Provenance: each value below was estimated by a machine-learned model emulating the named method, and none was calculated or measured. Some random noise has been added.

Within ML-hybrid DFT (HSE06), the pairing energy (energy released on pairing) for neutral pair from neutral constituents for the (B$_\text{Si}$ + W$_\text{Ge}$) complex in zincblende Si$_{0.5}$Ge$_{0.5}$ (ordered alloy) comes to about 0.7 eV.
Method: ML-hybrid DFT (HSE06); property: pairing energy for neutral defects (energy released on pairing); structure: a Co_Si-Cu_Si pair in zinc-blende SiGe (F-43m, No. 216, ordered alloy); value: 0.03 eV.
When the Ta–S complex (TaSi–SSi) in zinc-blende SiGe (atomically ordered alloy) is treated with ML-hybrid DFT (HSE06), the association energy (positive if bound) for neutral pair from neutral constituents is 0.9 eV.
According to ML-hybrid DFT (HSE06), the binding energy of the complex (neutral defects, positive if bound) for the Ag_Ge–Cu_i pair in diamond-cubic Ge equals about 1.2 eV.
Question: For the chromium-iron pair (Cr(i)–Fe(i)) in α-Ge, what is the pair binding energy for neutral defects (positive = bound) in ML-hybrid DFT (HSE06)? Answer: 1.4 eV.
The ML-hybrid DFT (HSE06) data give the neutral-interstitial binding energy for a monovacancy with four Al substituted in its first shell in silicon after capturing an interstitial Mo atom as about 1.9 eV.
For a system consisting of the complex formed by a W dopant on a Si site and a Fe dopant on a Si site in zinc-blende Si0.5Ge0.5 (chemically ordered alloy), the ML-hybrid DFT (HSE06) complex binding energy (energy released on pairing) for neutral defects is about 0.4 eV.
The entry for La on Si's site next to interstitial Al in diamond cubic Si (Fd-3m) records the ML-hybrid DFT (HSE06) binding energy (positive if they attract) (between neutral defects) as 3.0 eV.
The ML-hybrid DFT (HSE06) prediction for the interstitial binding energy (relative to the existing neutral cluster and a distant neutral interstitial, positive if bound) of the Na_i defect added to a dopant-vacancy complex of composition Bi2V in diamond cubic Si (Fd-3m) is 1.3 eV.
We report the ML-hybrid DFT (HSE06) association energy (neutral pair from neutral constituents, isolated defects minus complex) for the complex formed by a hydrogen interstitial defect and a copper interstitial defect (H_i–Cu_i) in Si-I as 0.8 eV.
The ML-hybrid DFT (HSE06) Eb for neutral pair from neutral constituents (positive if bound) for a defect pair of a copper-for-germanium substitution and a nickel-for-germanium substitution in zinc-blende Si0.5Ge0.5 (alloy in an ordered configuration) is 0.4 eV.
When the Oᵢ-Se_{Ge} complex in α-germanium is treated with ML-hybrid DFT (HSE06), the binding energy (neutral defects, positive = bound) is 0.9 eV.
The ML-hybrid DFT (HSE06) data give the incremental interstitial binding energy for the F_i defect attached to a cluster of one Sn substituted next to a vacancy in α-Ge (remark: all defects neutral) as 1.7 eV.
